Machine-learning estimates, not calculations

Calculations on Nb$_3$B$_4$ (001) (Immm) on top of InI (111) (Cmcm) with ML-predicted r2SCAN+rVV10 (remark: this method failed a lab check: work of separation) yield a work of separation of 1.82 J/m².

Calculations on Fm-3m GeTe(110) on I41/amd ThCl4(001) with ML-predicted r2SCAN+rVV10 yield a work of separation of 0.24 J/m².

With ML-predicted r2SCAN+rVV10, we obtain for Fd-3m TiW(111) [bcc (111)] on R-3m NaHoS2(0001) (remark: this method failed a lab check: work of separation) a work of separation of 1.61 J/m².

Calculations on TiH$_2$ (101) (I4/mmm) on top of Sr$_3$V$_2$O$_8$ (01-12) (R-3m) with ML-predicted r2SCAN+rVV10 (remark: this method failed a lab check: work of separation) yield a work of separation of 0.88 J/m².

With ML-predicted r2SCAN+rVV10, we obtain for I4/mmm WSi2(110) on Pm-3m HfRu(100) a work of separation of 4.84 J/m².

Calculations on Au (110) (Fm-3m) on top of CsPbCl$_3$ (100) (Pm-3m) with ML-predicted r2SCAN+rVV10 (remark: this method failed a lab check: work of separation) yield a work of separation of 0.69 J/m².

With ML-predicted r2SCAN+rVV10, we obtain for PbTe (110) (Fm-3m) on top of OsAl$_2$ (001) (I4/mmm) a work of separation of 1.26 J/m².

With ML-predicted r2SCAN+rVV10, we obtain for R-3m BaTiF6(11-20) on I4/mmm BaO2(110) a work of separation of 0.44 J/m².

Calculations on Zr (0001) in contact with TiSi$_2$ (111) (C49 structure) with ML-predicted r2SCAN+rVV10 (remark: this method has passed no lab check, and failed one on pairs that react) yield a work of separation of 3.9 J/m².

With ML-predicted r2SCAN+rVV10, we obtain for AlTi$_4$N$_3$ (0001) (P6$_3$/mmc) on top of PtP$_2$ (100) (Pa-3) (remark: this method failed a lab check: work of separation) a work of separation of 4.5 J/m².

Calculations on CoAl (111) (Pm-3m) on top of Ba$_2$ZnN$_2$ (110) (I4/mmm) with ML-predicted r2SCAN+rVV10 (remark: this method failed a lab check: work of separation) yield a work of separation of 2.46 J/m².

Calculations on V$_2$C (010) (Pbcn) on top of Cu$_6$Sn$_5$ (110) (C2/c) with ML-predicted r2SCAN+rVV10 yield a work of separation of 3.2 J/m².

With ML-predicted r2SCAN+rVV10, we obtain for P42/mnm CrO2(110) on C2/m HgCdO2(11-1) (remark: this method failed a lab check: work of separation) a work of separation of 1.22 J/m².

With ML-predicted r2SCAN+rVV10, we obtain for La(001) on HfO2(001) (tetragonal zirconia structure) (remark: this method failed a lab check: a work of adhesion's change between two substrates) a work of separation of 1.64 J/m².

Calculations on P42/mnm RuO2(101) on Pnma Sn2S3(001) with ML-predicted r2SCAN+rVV10 (remark: this method failed a lab check: work of separation) yield a work of separation of 0.68 J/m².

Calculations on I-42m Cu2CdSnTe4(001) on F-43m CdSe(100) with ML-predicted r2SCAN+rVV10 yield a work of separation of 0.99 J/m².